Machine-learning estimates, not calculations

crystal, theory, remark, W_sep [J/m²]
PtSn2 (110)/CuAu3 (110) interface, ML-estimated r2SCAN+rVV10, -, 1.92
ZrS (001)/As2Te3 (001) interface, ML-estimated r2SCAN+rVV10, this method failed a lab check: work of separation, 0.6
NbGa3 (101)/V5Si3 (100) interface, ML-estimated r2SCAN+rVV10, -, 3.9
Ti5Te4 (100)/ZrSiS (001) interface, ML-estimated r2SCAN+rVV10, -, 0.28
Pt (100)/RbTmO2 (10-11) interface, ML-estimated r2SCAN+rVV10, this method failed a lab check: work of separation, 0.77
YB-terminated YB2 (11−21)/Rh (111) interface, ML-estimated r2SCAN+rVV10, "this method has passed no lab check, and failed one on pairs that react", 4.77
NiB (111)/Fe (110) interface, ML-estimated r2SCAN+rVV10, -, 4.73
CoSi2 (111)/AlP (111)A interface, ML-estimated r2SCAN+rVV10, this method failed a lab check: work of separation, 1.8
tetragonal MoO2 (101)/CaP (10-10) interface, ML-estimated r2SCAN+rVV10, this method failed a lab check: work of separation, 2.08
AgGaS2 (101)/BaSnO3 (110) interface, ML-estimated r2SCAN+rVV10, -, 1.06
NdB3O6 (10-1)/SrTiO3 (110) interface, ML-estimated r2SCAN+rVV10, -, 1.02
Pa-3 MgSe2(100) on I4/mmm SnF4(001), ML-estimated r2SCAN+rVV10, -, 0.22
R-3m NaTmS2(10-14) on Amm2 BaTiO3(010), ML-estimated r2SCAN+rVV10, -, 0.83
Fe2B (001)/ZnAs (100) interface, ML-estimated r2SCAN+rVV10, this method failed a lab check: work of separation, 2.58
Al-terminated Ti2AlC (0001)/Ru (0001) interface, ML-estimated r2SCAN+rVV10, "this method has passed no lab check, and failed one on pairs that react", 4.56
ScRh3 (110)/tetragonal BaTiO3 (110) interface, ML-estimated r2SCAN+rVV10, this method failed a lab check: work of separation, 1.87
Ni2B (101)/Mg (0001) interface, ML-estimated r2SCAN+rVV10, "this method has passed no lab check, and failed one on pairs that react", 2.95
YAg (100)/YB4 (001) interface, ML-estimated r2SCAN+rVV10, -, 5.78
YNbO4 (22-1)/Ag3AsS4 (010) interface, ML-estimated r2SCAN+rVV10, -, 0.72
Pa-3 ZnSe2(100) on Im-3 IrAs3(100), ML-estimated r2SCAN+rVV10, -, 0.94
P63/mmc Tl(10-11) on I4/mmm VNi3(101), ML-estimated r2SCAN+rVV10, -, 2.65
R-3m KTbS2(10-14) on Fddd RuGa2(010), ML-estimated r2SCAN+rVV10, -, 1.09
NiAl (111)/InS (010) interface, ML-estimated r2SCAN+rVV10, this method failed a lab check: work of separation, 2.06
ZrPtGe (100)/ZrW2 (110) interface, ML-estimated r2SCAN+rVV10, -, 4.2